In place of calculations or measurements, all entries below give a machine-learned model's estimate of what the named method would yield. Some random noise has been added.

The ML-HSE06 result for the binding energy (neutral pair relative to its separate neutral parts, positive if bound) of a single Cd atom replacing Ge with Au at a site normally held by Si as its nearest neighbour in SiGe is about 1.2 eV.
The short answer is that the ML-r2SCAN segregation energy for Cr (bcc) on Ge(111) with B occupying one Ge site at the interface (remark: an idealized interface) is -0.8 eV.
We report the ML-HSE06 neutral-state binding energy for WSe2 (P63/mmc) containing substitutional Sr on the W site and a single Zr atom replacing W as nearest neighbours as 0.3 eV.
Here the interface segregation energy (referenced to the dopant inside the semiconductor, negative if the best interface site attracts it) for one Na atom in an interstitial position at the interface that Si(111) forms with NbGe2 (remark: an idealized interface) is given by ML-r2SCAN as about -1.3 eV.
